Machine-learning estimates, not calculations

wurtzite GaN, Sc at a Ga site next to W in place of one Ga atom by estimated HSE06 -> binding energy of the pair in charge state +2 0.15 eV